Ir4Ge3Bi (Pm); ML-r2SCAN meta-GGA; unscreened Drude plasma frequency ħω_p 4.5 eV
MgNd2In2O7 (P42/mnm); ML-r2SCAN meta-GGA; largest gap in the phonon spectrum 7 1/cm